Estimated by a model fitted to DFT

With ML-predicted HSE06, we obtain for I migration by the vacancy mechanism in SiC (space group F-43m) (3C, on Si's site, paired with a vacancy of Si, charge -2) a migration barrier of 4.37 eV.